{"compound": "La2 O2 Se1", "space_group": "Immm, no. 71", "method": "ML-HSE", "estimated band gap [eV]": 3.61}
{"compound": "ordered ZnTe0.25S0.75", "space_group": "P-43m, no. 215", "system": "Te antisite on the Zn site (Te_Zn)", "method": "ML-DD-RSH-CAM", "remark": "further charges may be stable", "transition level above valence band (0/-1) [eV]": 2.04}
{"compound": "HfSi2 on a Ga2AsSb (110) substrate", "method": "ML-r²SCAN", "interface energy [J/m²]": 0.69}
{"compound": "junction between GaP and In0.375Al0.625P (substrate: In0.25Al0.75P(001))", "method": "ML-HSE06 + spin-orbit coupling", "remark": "this method failed a lab check", "hole barrier from the first layer into the second [eV]": 0.42}